# Learned estimates of DFT results for materials that may not exist

Calculations on trigonal Ba2ZnIn5Ga5 intermetallic (P3m1, #156) with ML-DFT (r2SCAN) yield an Im ε_inter at ħω = 3 eV of 14.0.

With ML-DFT (r2SCAN), we obtain for Pr3Ca2Zn4 (C2/m) an Im ε_inter at ħω = 3 eV of 7.08.

Calculations on VPd3 (I4/mmm) with ML-DFT (r2SCAN) yield an Im ε_inter at ħω = 3 eV of 20.5.

Calculations on orthorhombic Pt3Hf2Tl3 intermetallic (Immm, #71) with ML-DFT (r2SCAN) yield an Im ε_inter at ħω = 3 eV of 14.3.

With ML-DFT (r2SCAN), we obtain for orthorhombic ordered Sr0.5Ca3.5Zn4Au (Pmn21, #31) an Im ε_inter at ħω = 3 eV of 4.90.

With ML-DFT (r2SCAN), we obtain for tetragonal Mg5Cu6Sn intermetallic (P42/mnm, #136) an Im ε_inter at ħω = 3 eV of 7.9.

Calculations on NbNiGa4 (Cmcm) with ML-DFT (r2SCAN) yield an Im ε_inter at ħω = 3 eV of 21.4.

Calculations on monoclinic Ra5PS3 (P21/m, #11) with ML-r2SCAN+rVV10 yield an Im ε_inter at ħω = 3 eV of 2.01.

Calculations on LaIr2Sb (Pnma) with ML-DFT (r2SCAN) yield an Im ε_inter at ħω = 3 eV of 14.8.

With ML-r2SCAN+rVV10, we obtain for tetragonal HfZr5ZnAgBi5 (P4/mmm, #123) an Im ε_inter at ħω = 3 eV of 16.6.

With ML-r2SCAN+rVV10, we obtain for trigonal La3Pr3Si2Te3As (P-3m1, #164) an Im ε_inter at ħω = 3 eV of 8.7.

With ML-DFT (r2SCAN), we obtain for SrLaRh4Ge4 (P4/mmm) an Im ε_inter at ħω = 3 eV of 11.5.

Calculations on Zr8Sc8AlIr7 (Pmm2) with ML-DFT (r2SCAN) yield an Im ε_inter at ħω = 3 eV of 15.3.

With ML-DFT (r2SCAN), we obtain for hexagonal Zr9W4Ge (zirconium tungsten germanide) (P63/mmc, #194) an Im ε_inter at ħω = 3 eV of 18.2.

Calculations on tetragonal Ag5Te3 (silver telluride) (I4/mcm, #140) with ML-r2SCAN+rVV10 yield an Im ε_inter at ħω = 3 eV of 14.8.

Calculations on Cr3FeNi6Sb6As (P1) with ML-DFT (r2SCAN) yield an Im ε_inter at ħω = 3 eV of 14.2.

With ML-DFT (r2SCAN), we obtain for tetragonal ZrNiPt2 intermetallic (I4/mmm, #139) an Im ε_inter at ħω = 3 eV of 23.3.

With ML-DFT (r2SCAN), we obtain for SrMg3Al (P4/nmm) an Im ε_inter at ħω = 3 eV of 7.53.

With ML-DFT (r2SCAN), we obtain for hexagonal Mg3Pd2PtIn3 intermetallic (P-62m, #189) an Im ε_inter at ħω = 3 eV of 9.3.

With ML-DFT (r2SCAN), we obtain for orthorhombic La10Sc3Bi2Te9Pd (Cmcm, #63) an Im ε_inter at ħω = 3 eV of 7.22.

Calculations on tetragonal Sc2Pd5GeAl2 (P4/mbm, #127) with ML-DFT (r2SCAN) yield an Im ε_inter at ħω = 3 eV of 9.5.

Calculations on orthorhombic LaPtBi4 intermetallic (Cmcm, #63) with ML-DFT (r2SCAN) yield an Im ε_inter at ħω = 3 eV of 14.8.

With ML-DFT (r2SCAN), we obtain for NdIrPt2 (P4/mmm) an Im ε_inter at ħω = 3 eV of 17.1.

Calculations on tetragonal ScNi2Pd3 intermetallic (P4/mmm, #123) with ML-DFT (r2SCAN) yield an Im ε_inter at ħω = 3 eV of 14.2.

With ML-DFT (r2SCAN), we obtain for tetragonal La2Pd4AlGe3 (lanthanum palladium aluminum germanide) (P-4m2, #115) an Im ε_inter at ħω = 3 eV of 7.63.

With ML-DFT (r2SCAN), we obtain for Y4PdNb3 (Pmm2) an Im ε_inter at ħω = 3 eV of 12.9.

Calculations on La8Y3Sc21Te32 (Cmmm) with ML-r2SCAN+rVV10 yield an Im ε_inter at ħω = 3 eV of 4.44.

Calculations on tetragonal Y4PdCa3 intermetallic (P4/mmm, #123) with ML-DFT (r2SCAN) yield an Im ε_inter at ħω = 3 eV of 4.98.

Calculations on hexagonal La4Ga7Rh intermetallic (P6/mmm, #191) with ML-DFT (r2SCAN) yield an Im ε_inter at ħω = 3 eV of 14.0.

With ML-DFT (r2SCAN), we obtain for trigonal YSc3Al2Ga8B6Se4 (P-3m1, #164) an Im ε_inter at ħω = 3 eV of 14.3.

With ML-DFT (r2SCAN), we obtain for CaFe2W2C3 (P4/nmm) an Im ε_inter at ħω = 3 eV of 12.8.

With ML-r2SCAN+rVV10, we obtain for La2Rh4InBi3 (P-4m2) an Im ε_inter at ħω = 3 eV of 10.6.